Estimated by a model fitted to DFT

Within surrogate r2SCAN+rVV10, tetragonal Zr₃GeO₈(001) covered by orthorhombic CsCuO(100) is found to have a W_sep of 0.95 J/m^2.